Estimates for ideal, clean interfaces

Crystal & Method & Remark & Work of separation W$_{sep}$ [J m-2] \\
\hline
I4/mmm ZrH2(101) on P41212 TeO2(100) & estimated r2SCAN+rVV10 & this method failed a lab check: work of separation & 1.81 \\
I4/mcm Nb$_{5}$Si$_{3}$(100)/Fm$\bar{3}$m CaO(100) interface & estimated r2SCAN+rVV10 & this method failed a lab check: work of separation & 1.39 \\
Mg(0001) on SiO2(101) (α-cristobalite structure) & estimated r2SCAN+rVV10 & this method failed a lab check: a work of adhesion's change between two substrates & 0.17 \\
Pm$\bar{3}$m LaPd$_{3}$(100)/Ccce AuSn$_{4}$(110) interface & estimated r2SCAN+rVV10 & - & 2.76 \\
Fm$\bar{3}$m Th(111)/P4$_{2}$/mnm Ti$_{2}$N(111) interface & estimated r2SCAN+rVV10 & - & 2.89 \\
Fm$\bar{3}$m LaTe(100)/Fm$\bar{3}$m BaF$_{2}$(110) interface & estimated r2SCAN+rVV10 & this method failed a lab check: work of separation & 0.57 \\
Pa$\bar{3}$ PdAs$_{2}$(110)/Pm$\bar{3}$m TiRu(110) interface & estimated r2SCAN+rVV10 & - & 3.24 \\
I4/mmm NbPd$_{3}$(001)/Fdd2 Ba$_{3}$P$_{4}$(010) interface & estimated r2SCAN+rVV10 & this method failed a lab check: work of separation & 2.04 \\